Output of a DFT surrogate for known or invented materials:

According to ML-r2SCAN+rVV10, a dilute S solute in C (P63/mmc) has a solution enthalpy referenced to the pure solute element of 4.5 eV.
At the ML-r2SCAN level, a (110)-oriented LaC2IO6 surface (C2/c, no. 15) (from the bulk band edges) shows an IP of 7.1 eV.
At the ML-HSE06 level, MnInVF6 (C2, no. 5) shows a predicted energy band gap of 3.1 eV.
At the ML-r2SCAN+rVV10 level, amorphous Ge34S41As25 (remark: a learned potential made the glass) shows a gravimetric density of 3.8 g/cm^3.